Approximate values from a learned model for real and hypothetical materials:

compound  symmetry  method  room-temperature resistivity [uOhm cm]
Al2GaCuSc4  R-3m, No. 166  ML-GGA-PBEsol  39.9